Surrogate-model predictions

[estimated r²SCAN+rVV10] PdGe(011)/Ge(111) interface (remark: this method failed a lab check: work of separation): work per unit area to separate the interface into two free surfaces = 1.8 J m-2